orthorhombic Gd2FrF7 [Cmmm], at 300 K
functional: ML-r2SCAN meta-GGA
isotopically pure lattice thermal conductivity: 1.59 W/(m K)

tetragonal K2RbCsOI2 [I4mm], temperature: 300
functional: ML-r2SCAN+rVV10
mean lattice thermal conductivity with one isotope of each element at 300 K by the Boltzmann equation in r2SCAN: 0.61 W/(m K)

triclinic Hg4BeSc6Mg3Te17 [P-1], (101) surface plane, from the bulk band edges
functional: ML-r2SCAN+rVV10
ionization energy: 5.36 eV

orthorhombic CuNi2Ta [Pmmn]
functional: ML-r2SCAN meta-GGA
plasma frequency: 3.88 eV